Surrogate-model predictions

| crystal | method | remark | work of separation W_sep [J/m²] |
|---|---|---|---|
| B13C2(01-12) (R-3m)/VRh3(110) (Pm-3m) junction | ML-estimated r2SCAN+rVV10 | - | 4.74 |
| Pm-3m Cu3Au(110) on R-3c Al6Ge5(10-11) | ML-estimated r2SCAN+rVV10 | this method failed a lab check: work of separation | 2.38 |
| Yb(100) (Fm-3m)/GaSe(0001) (P-6m2) junction | ML-estimated r2SCAN+rVV10 | this method failed a lab check: work of separation | 1.02 |
| NaBr(110) (Fm-3m)/PtP2(110) (Pa-3) junction | ML-estimated r2SCAN+rVV10 | - | 0.62 |
| Cr(110) deposited on HfSiO4(101) | ML-estimated r2SCAN+rVV10 | this method failed a lab check: a work of adhesion's change between two substrates | 1.63 |
| Pna21 ZnSiN2(120) on C2/c BiVO4(110) | ML-estimated r2SCAN+rVV10 | - | 1.59 |
| Pnma IrGe(001) on Pm-3m LaZn(110) | ML-estimated r2SCAN+rVV10 | - | 2.89 |
| BaBr2(100) (Pnma)/TbN(100) (Fm-3m) junction | ML-estimated r2SCAN+rVV10 | - | 0.4 |
| CaI2(0001) (P-3m1)/Y3TaO7(110) (C2221) junction | ML-estimated r2SCAN+rVV10 | - | 0.28 |
| Nb5Te4(100) (I4/m)/Ir2Si(010) (Pnma) junction | ML-estimated r2SCAN+rVV10 | - | 1.3 |
| ScBO3(10-11) (R-3c)/WS2(0001) (P63/mmc) junction | ML-estimated r2SCAN+rVV10 | - | 0.27 |
| ZnSiN2(010) (Pna21)/BAs(110) (F-43m) junction | ML-estimated r2SCAN+rVV10 | - | 1.94 |